Q: What does ML-r²SCAN give for MgTm (Pm-3m, no. 221)?
A: The bare intraband plasma frequency ħω_p is 4.58 eV.

Task: estimate the ML-r²SCAN result for Sn<sub>9</sub>Cu<sub>4</sub>Li<sub>2</sub>Ba<sub>3</sub> (P-3m1, no. 164).
Answer: bare intraband plasma frequency ħω_p 3.47 eV

Q: What does ML-r²SCAN give for Mn<sub>6</sub>P<sub>2</sub>N (C2/m, no. 12)?
A: The bare intraband plasma frequency ħω_p is 2.39 eV.

Q: What does ML-r²SCAN give for PdY<sub>2</sub>Si<sub>3</sub> (Imm2, no. 44)?
A: The bare intraband plasma frequency ħω_p is 3.72 eV.

Task: estimate the ML-r²SCAN result for GaZn<sub>2</sub>NiMg (Cmcm, no. 63).
Answer: bare intraband plasma frequency ħω_p 5.78 eV

Task: estimate the ML-r²SCAN result for Au<sub>2</sub>Cu<sub>5</sub>Pd<sub>5</sub> (C2/m, no. 12).
Answer: bare intraband plasma frequency ħω_p 5.60 eV

Task: estimate the ML-r²SCAN result for TaCo<sub>3</sub>Sc<sub>2</sub> (P6<sub>3</sub>/mmc, no. 194).
Answer: bare intraband plasma frequency ħω_p 2.45 eV

Task: estimate the ML-r²SCAN+rVV10 result for BaSrPtZn (R3m).
Answer: bare intraband plasma frequency ħω_p 2.80 eV